Estimated by a model fitted to DFT

[estimated HSE] o-HfO2 (space group Pca2_1), Hf vacancy defect complexed with a Hf vacancy defect: binding energy (Vac_Hf′ + Vac_Hf× -> (Vac_Hf-Vac_Hf)′, positive if bound) = 1.49 eV
[ML-HSE] α-Al2O3 (space group R-3c), Ni interstitial complexed with an Al vacancy defect (remark: shallow levels aren't counted): E(+/0) - E_VBM = 1.65 eV
[ML-predicted HSE] GaN, Sn-on-Ga substitution complexed with a Si-on-N substitution: binding energy (neutral defects, positive if bound) = 2.61 eV
[ML-estimated HSE] rhombohedral perovskite AlLaO3, Y-on-La substitution complexed with a Se-on-O substitution (remark: shallow levels aren't counted): E_CBM - E(4+/2+) = 4.63 eV